1. In₄Sn₃Bi₂ (C2/m): ML-r2SCAN+rVV10 reflectance at 633 nm 81 %
2. YRhGe₅ (P4/mmm): ML-DFT-r2SCAN reflectance at 633 nm 62 %
3. Sc₄TiAl₅ (P4/mmm): ML-DFT-r2SCAN reflectance at 633 nm 55 %
4. CuAs₁₁ (P3m1): ML-r2SCAN+rVV10 reflectance at 633 nm 51 %
5. CuCo₅Se₈ (F4̄3m): ML-DFT-r2SCAN reflectance at 633 nm 44 %
6. Ta₃Ti₄Sn (P4/mmm): ML-DFT-r2SCAN reflectance at 633 nm 55 %
7. Mg6Ti7Al16 (Fm-3m): ML-DFT-r2SCAN reflectance at 633 nm 59 %
8. AlVCrRh₁₁W₈ (Pm): ML-DFT-r2SCAN reflectance at 633 nm 61 %
9. YAgZn (P6̄2m): ML-DFT-r2SCAN reflectance at 633 nm 56 %
10. Zr5TiNi6 (Immm): ML-DFT-r2SCAN reflectance at 633 nm 50 %
11. La₄RhPt₂Zn (P6̄m2): ML-r2SCAN+rVV10 reflectance at 633 nm 52 %
12. Sr3Ga3Sn7SbRh6Au (P63mc): ML-DFT-r2SCAN reflectance at 633 nm 50 %
13. Ta2Ti7Cu3Sn12Os2 (I-4m2): ML-DFT-r2SCAN reflectance at 633 nm 52 %
14. Ti₂Zn₄Ge₃As (P4mm): ML-DFT-r2SCAN reflectance at 633 nm 56 %
15. Y₂Cu₃SiO₄ (P4̄m2): ML-DFT-r2SCAN reflectance at 633 nm 40 %
16. TaIrMn (Cmcm): ML-DFT-r2SCAN reflectance at 633 nm 55 %
17. SrCd₂ (P6/mmm): ML-DFT-r2SCAN reflectance at 633 nm 72 %
18. HfZrP (Pnma): ML-DFT-r2SCAN reflectance at 633 nm 52 %
19. AlNi₃TePt₈Rh (P4/mmm): ML-DFT-r2SCAN reflectance at 633 nm 66 %
20. RuRh4Pt5 (P4/mmm): ML-DFT-r2SCAN reflectance at 633 nm 80 %
21. NdRu₂O₅ (C2/c): ML-DFT-r2SCAN reflectance at 633 nm 25 %
22. ScZr2Cu9 (P4/mmm): ML-DFT-r2SCAN reflectance at 633 nm 50 %
23. YZr₂AlC (P4/mmm): ML-DFT-r2SCAN reflectance at 633 nm 50 %
24. Nb₂Cu₃Cd₃ (P4̄m2): ML-DFT-r2SCAN reflectance at 633 nm 51 %
25. PuCo (Fm3̄m): ML-DFT-r2SCAN reflectance at 633 nm 60 %
26. ordered SrThSi₀.₅Ge₀.₅Sb₄Pd₃ (R3̄m): ML-DFT-r2SCAN reflectance at 633 nm 52 %
27. Ca₄Tb₃S₈ (C2/m): ML-DFT-r2SCAN reflectance at 633 nm 10 %
28. Mo₂Mn₃Ta (P6₃/mmc): ML-DFT-r2SCAN reflectance at 633 nm 60 %
29. Fe2Pd3Au (P4/mmm): ML-DFT-r2SCAN reflectance at 633 nm 64 %
30. TmZnSn₂ (P4/nmm): ML-DFT-r2SCAN reflectance at 633 nm 54 %
31. Ti2Ga3Al4 (C2/m): ML-DFT-r2SCAN reflectance at 633 nm 58 %
32. SrBi3 (Pm-3m): ML-r2SCAN+rVV10 reflectance at 633 nm 78 %